A fitted model's guesses for known or invented materials (not first-principles results).

| Compound | Symmetry | Theory | h⁺ polaron binding energy [meV] |
|---|---|---|---|
| CaMg2BN3 | #123 | ML-r2SCAN | 153 |
| LaAu3Ga4O12 | Im-3 | ML-r2SCAN | 170 |
| Ra4SbNO | #107 | ML-r2SCAN+rVV10 and r2SCAN | 46 |
| SnAs2O3S3 | #146 | ML-r2SCAN+rVV10 and r2SCAN | 98 |
| NbScO4 | #107 | ML-r2SCAN | 317 |
| PbP4Se8 | #216 | ML-r2SCAN+rVV10 and r2SCAN | 17.7 |
| MgNa2GeS4 | #82 | ML-r2SCAN+rVV10 and r2SCAN | 89 |
| La2Ag2Te3Se | Cm | ML-r2SCAN+rVV10 and r2SCAN | 18.2 |
| CdH12C6Se2F2 | #36 | ML-r2SCAN+rVV10 and r2SCAN | 103 |
| CsK4RbSb2 | P21 | ML-r2SCAN+rVV10 and r2SCAN | 48 |
| AuPO4 | C2/c | ML-r2SCAN | 174 |
| Al16Si8Se7S | #82 | ML-r2SCAN+rVV10 and r2SCAN | 20.1 |
| Li7SbO6 | #60 | ML-r2SCAN | 433 |
| InMgAgSe3 | #8 | ML-r2SCAN+rVV10 and r2SCAN | 31 |
| GaBe2LiSe4 | #7 | ML-r2SCAN+rVV10 and r2SCAN | 40 |
| In2Sr3P4 | #15 | ML-r2SCAN+rVV10 and r2SCAN | 25.7 |